Estimated by a model fitted to DFT

formula	method	remark	ideal work of separation [J m-2]
film of hexagonal Mo2GaC(0001) on orthorhombic MoO3(100)	estimated r²SCAN+rVV10	this method failed a lab check: work of separation	2.5
film of body-centered tetragonal In(110) on monoclinic BiVO4(010)	estimated r²SCAN+rVV10	this method failed a lab check: work of separation	0.6
Fm-3m TiN(100) on P-3m1 PtTe2(0001)	estimated r²SCAN+rVV10	-	0.8
film of fcc Co(100) on bcc Mo(110)	estimated r²SCAN+rVV10	-	4.9
film of orthorhombic BaTiO3(010) on orthorhombic Bi2TeO5(100)	estimated r²SCAN+rVV10	-	0.8
film of AlB2-type YbSi2(11-21) on monoclinic Cu2GeSe3(010)	estimated r²SCAN+rVV10	this method failed a lab check: work of separation	1.3
film of orthorhombic Cu3Sn(100) on hexagonal MoTe2(0001)	estimated r²SCAN+rVV10	this method failed a lab check: work of separation	0.5
film of bcc V(110) on orthorhombic Cu3Sn(100)	estimated r²SCAN+rVV10	-	4
film of orthorhombic BaAg2(011) on tetragonal NbTe4(100)	estimated r²SCAN+rVV10	-	1.1
Zr(0001)/YTaO4(−111) stack	estimated r²SCAN+rVV10	this method failed a lab check: a work of adhesion's change between two substrates	2
Pd(001) on BN(0001) (layered boron nitride structure)	estimated r²SCAN+rVV10	this method failed its lab check	0.6
film of rock-salt ThSe(100) on orthorhombic Ba2ZnAs2(010)	estimated r²SCAN+rVV10	this method failed a lab check: work of separation	0.6
film of tetragonal Hf3Ge2(100) on cubic Ni3Ge(100)	estimated r²SCAN+rVV10	-	4.9
R-3m PdCoO2(01-12) on I4/mmm TiH2(101)	estimated r²SCAN+rVV10	-	2.7
film of rhombohedral Bi(0001) on α-Mg3Sb2(0001)	estimated r²SCAN+rVV10	this method failed a lab check: work of separation	0.6
film of cubic NbC(100) on cubic MgAg(100)	estimated r²SCAN+rVV10	-	2.6
C2/m PaOBr3(10-1) on P-3m1 MgI2(01-11)	estimated r²SCAN+rVV10	-	0.2
film of rhombohedral MoB2(10-14) on orthorhombic BaAg2(011)	estimated r²SCAN+rVV10	-	1.8
film of tetragonal NbPd3(001) on tetragonal SrMoO4(001)	estimated r²SCAN+rVV10	this method failed a lab check: work of separation	2.2
film of hexagonal Mg(10-11) on cubic InAs(110)	estimated r²SCAN+rVV10	this method failed a lab check: work of separation	1.1
film of cubic RbF(100) on tetragonal RbN3(001)	estimated r²SCAN+rVV10	-	0.2
Pmmn Ag3Sn(001) on Fm-3m ScSe(100)	estimated r²SCAN+rVV10	-	1
film of trigonal MgBr2(0001) on trirutile MgSb2O6(001)	estimated r²SCAN+rVV10	-	0.3
film of tetragonal CuAl2(110) on hexagonal TaSi2(0001)	estimated r²SCAN+rVV10	-	3.3
film of orthorhombic BaCl2(100) on PbFCl-type BaHBr(001)	estimated r²SCAN+rVV10	-	0.6
film of TiSi2(010) (Fddd) on rhombohedral NiS(11-20)	estimated r²SCAN+rVV10	-	2.3
film of B2 YAg(110) on zinc-blende ZnTe(100)	estimated r²SCAN+rVV10	this method failed a lab check: work of separation	1.5
Fm-3m Pt(111) on Im-3m Nb(100)	estimated r²SCAN+rVV10	-	5.4
Fm-3m Au(110) on P63/mmc Ru2B3(10-10)	estimated r²SCAN+rVV10	-	3
Pnma ScAlO3(100) on Fm-3m SrTe(100)	estimated r²SCAN+rVV10	-	1.1
Pd(001)/TiN(110) stack	estimated r²SCAN+rVV10	this method has passed no lab check, and failed one on pairs that react	3.5
film of orthorhombic CrB(010) on cubic Ge(100)	estimated r²SCAN+rVV10	this method failed a lab check: work of separation	3.9